Machine-learning estimates, not calculations

estimated r2SCAN+rVV10 gives a R-3m BaSiF6(10-10)/Fm-3m BaS(100) stack a work of interfacial separation of 0.31 J/m^2.
estimated r2SCAN+rVV10 predicts that Pnma TiB(001) on Im-3m W(100) has a work of interfacial separation of 7.29 J/m^2.
estimated r2SCAN+rVV10 gives a Fm-3m Pt(100)/P4/mbm YB4(100) stack a work of interfacial separation of 4.04 J/m^2.
estimated r2SCAN+rVV10 predicts that a Pnma CuSbS2(001)/I4/mmm Ba2ZnN2(001) stack has a work of interfacial separation of 0.9 J/m^2.
estimated r2SCAN+rVV10 predicts that a Pnma HfSi(110)/Pm-3n W(100) stack has a work of interfacial separation of 4.71 J/m^2.
estimated r2SCAN+rVV10 gives P-3m1 Ni2In3(01-11) on I41/amd MoB(001) a work of interfacial separation of 2.65 J/m^2.
estimated r2SCAN+rVV10 gives a F-43m YPtSb(110)/P6_3/mmc BN(0001) stack a work of interfacial separation of 0.38 J/m^2.
estimated r2SCAN+rVV10 gives a Pm-3m Ti3InN(111)/P6_3/mmc Hf(0001) stack a work of interfacial separation of 4.12 J/m^2.
estimated r2SCAN+rVV10 gives a F-43m BeS(110)/F-43m LuNiSb(110) stack a work of interfacial separation of 0.9 J/m^2.
estimated r2SCAN+rVV10 predicts that Pm-3m NdCd(100) on P63/mmc Tb(0001) has a work of interfacial separation of 2.45 J/m^2.
estimated r2SCAN+rVV10 predicts that a P2_1/m PbTi3O7(001)/P6_3/mmc Li3P(0001) stack has a work of interfacial separation of 1.1 J/m^2.
estimated r2SCAN+rVV10 gives P63/mmc Co(10-10) on Im-3m Cs(110) a work of interfacial separation of 1.09 J/m^2.
estimated r2SCAN+rVV10 gives a C2/m Pt3Si(110)/P4mm BaTiO3(100) stack (remark: this method failed a lab check: work of separation) a work of interfacial separation of 1.59 J/m^2.
estimated r2SCAN+rVV10 predicts that a Fm-3m ZrN(100)/Pmc2_1 AlGaN2(010) [wurtzite (10-10)] stack (remark: this method failed a lab check: work of separation) has a work of interfacial separation of 1.84 J/m^2.
estimated r2SCAN+rVV10 predicts that a P4_2/mnm MgH2(100)/Pnma GeSe(001) stack has a work of interfacial separation of 0.34 J/m^2.
estimated r2SCAN+rVV10 gives Im-3m Fe(110) on Pbcn Mo2C(101) a work of interfacial separation of 4.27 J/m^2.
estimated r2SCAN+rVV10 gives a F-43m CuCl(111)A/Fm-3m Ar(111) stack a work of interfacial separation of 0.11 J/m^2.
estimated r2SCAN+rVV10 gives Fm-3m Pt(100) on R-3m YOF(01-12) (remark: this method failed a lab check: work of separation) a work of interfacial separation of 1.07 J/m^2.
estimated r2SCAN+rVV10 predicts that the TiAl-terminated antiperovskite-type Ti3AlN(001)–Ba(110) interface (remark: this method has passed no lab check, and failed one on pairs that react) has a work of separation (WoS) of 1.43 J/m^2.
estimated r2SCAN+rVV10 gives a Fm-3m LaBi(100)/R-3 ScCl3(0001) stack (remark: this method failed a lab check: work of separation) a work of interfacial separation of 0.24 J/m^2.
estimated r2SCAN+rVV10 predicts that I41/amd Sn(110) on P-43m Cu3VSe4(100) (remark: this method failed a lab check: work of separation) has a work of interfacial separation of 0.83 J/m^2.
estimated r2SCAN+rVV10 gives a Pa-3 PdSb2(111)/R-3m RbTbS2(10-14) stack (remark: this method failed a lab check: work of separation) a work of interfacial separation of 0.92 J/m^2.
estimated r2SCAN+rVV10 predicts that an I4/mmm Pt2Si(100)/P4/mmm Ba2Nb5O9(001) stack has a work of interfacial separation of 1.69 J/m^2.
estimated r2SCAN+rVV10 gives a P3_121 IrGe4(0001)/P6/mmm ScB2(0001) stack a work of interfacial separation of 3.63 J/m^2.